Surrogate-model predictions for possibly hypothetical materials:

ScFeB4 [Pbam] by ML-DFT-PBEsol -> ρ(300 K) 38.3 μΩ cm